Calculated results with some random noise added

| formula | symmetry | case | functional | remark | result |
|---|---|---|---|---|---|
| germanium | - | C_Ge-N_Ge pair | approximate HSE06 | - | -2/-3 level relative to the VBM 0.86 eV |
| baddeleyite-type HfO2 | - | Ta_Hf substitution | approximate HSE06 | - | 0/-1 level relative to the VBM 4.81 eV |
| hexagonal La2O3 | P-3m1 | N_O substitutional defect and N occupying one O site on neighbouring sites | approximate HSE06 | the host may rearrange around N_O–N_O(+8); N_O–N_O(+8) may not be converged; N_O–N_O(+4) may not be converged; a level of N_O–N_O may be missing | +8/+4 level, VBM-referenced -0.03 eV |
| monoclinic ZrO2 | P21/c | 1NN complex of the Nb-on-Zr substitution with the O_i defect | approximate HSE06 | Nb_Zr–O_i(-3) is lower with its parts further apart; the host may rearrange around Nb_Zr–O_i(-3) | transition level above valence band (-2/-3) 4.86 eV |